Estimates from a network trained on simulations (not first-principles results)

[ML-DFT-r2SCAN] La5AsS4 (I4/m): electron-phonon resistivity at 300 K = 20.7 μΩ·cm
[ML-DFT-r2SCAN] lanthanum silver nitride La4Ag2N (I4/mmm): shear modulus μ = 21.0 GPa
[ML-DFT-r2SCAN] amorphous Co62Ti32Y6 oxide (remark: a learned potential made the glass): static dielectric constant ε0 = 19.1
[an ML model of the study of adsorption in HSE06 (starting from r2SCAN's structures)] La2RuIn3 (P63/mmc), (10-10) surface: HSE06 adsorption energy of OH = -1.71 eV
[ML-r2SCAN+U] potassium chromium oxide KCr5O8 (C2/m): electron effective mass = 5.8 m_e
[ML-HSE06 with spin–orbit coupling] In0.25Al0.75As0.375P0.625/InP on GaAs(001) (remark: this method failed a lab check): Ec(second layer) - Ec(first layer) = -0.24 eV
[ML-DFT-r2SCAN] film of Co3Ba on amorphous ZrO2, with 4.5 interfacial O atoms per nm² (remark: a learned potential made the glass): work per unit area to separate the interface without relaxation = 2.42 J/m²
[ML-DFT-r2SCAN] intermetallic Mg2Ti3In (P-3m1): bulk modulus B0 = 76 GPa
[an ML model of a learned potential] amorphous Mg53Al31Ta8Si8 oxide: density ρ = 3.56 g/cm^3
[ML-DFT-r2SCAN] intermetallic VNb (P4/nmm), (210)-oriented surface: surface energy = 2.48 J/m²
[ML-r2SCAN+U+rVV10] Mn2Te2P2Cl2O9 (P-3): estimated energy band gap = 3.23 eV
[ML-r2SCAN+rVV10 with HSE06 band edges] hexagonal Ru(0001) on orthorhombic In4Se3(100), lattice match 2 (remark: this method failed a lab check): electron barrier height = -0.11 eV
[ML-r2SCAN+rVV10] K2AlCd2Ge2As5 (C2/c) (remark: without LO-TO splitting): highest-frequency Γ mode without LO–TO splitting = 343 cm-1
[ML-r2SCAN+rVV10] hcp Lu(0001)/tetragonal TiAlN2(001) [rock salt (100)] (remark: this method failed a lab check): interfacial work of separation = 2.57 J/m²
[ML-DFT-r2SCAN] amorphous Si0.41La0.4Ta0.19O1.895 (remark: a learned potential made the glass): estimated band gap (tail states included) = 4.27 eV
[ML-r2SCAN+rVV10 with HSE06 band edges] P63/mmc Ta3AlC2(0001) on I-42d CuPN2(101) (remark: this method failed a lab check): electron barrier height = 1.90 eV
[ML-DFT-r2SCAN] AlAs(110) with a Nb3Sb overlayer: energy per unit interface area = 1.11 J/m²
[ML-r2SCAN+U] Mn3Bi4O6F6 (I-43m), neutral F vacancy defect (VF), F-rich: energy of formation = 4.80 eV
[ML-r2SCAN+rVV10] SrPb2TeSe2 (P-3m1): bulk modulus B0 = 47.9 GPa
[ML-r2SCAN+rVV10] Rb2HfBr2F4 (I4/mmm): electron effective mass = 3.5 m_e
[ML-SCAN] hafnium titanium manganese oxide HfTi2MnO7 (Pbcn): estimated energy band gap = 1.51 eV
[ML-DFT-r2SCAN] intermetallic Pt2Rh (P-3m1), (11-20)-oriented surface: electron work function = 5.19 eV
[ML-r2SCAN+rVV10 with HSE06 band edges] film of hexagonal AlN(10-10) on tetragonal Bi2O2Se(103): Ev(film) - Ev(substrate) = -1.14 eV
[ML-DFT-r2SCAN] Ca4Se3 (Pm-3m): bulk modulus B0 = 44.2 GPa
[ML-DFT-r2SCAN] W (Pm-3n), isolated Ba impurity: enthalpy of dissolution of the solute from its elemental form = 7.35 eV
[ML-DFT-HSE06] chalcopyrite MgSiSb2, Ag replacing Mg (AgMg) (remark: further charges may be stable): ε(0/-) − Ev = 0.07 eV
[ML-r2SCAN+U] Ni(TiO)2(PO4)2 (C2/m), for T = 300 K: monoisotopic lattice thermal conductivity = 6.2 W/mK
[ML-r2SCAN+rVV10] Sn(100) on a MgTiO3(10−14) substrate (remark: this method failed a lab check): interfacial work of separation = 0.50 J/m²
[ML-DFT-r2SCAN] Sr12Sn4OS15 (I-43m): bulk modulus B0 = 42.9 GPa
[ML-DFT-r2SCAN] Rb2Mn2NbTlGa9 (Pm-3m): estimated energy band gap = 0.00 eV
[ML-r2SCAN on a learned potential's paths] NaAg2AsS4 (I-42m), As migration by the interstitial mechanism, charge: 2, path: the easiest: migration energy barrier = 0.49 eV
[ML-DFT-r2SCAN] Ti2O3 (Fdd2), O and Ti on each other's sites, charge: 0: energy required to interchange two atoms on nearby lattice sites = 7.81 eV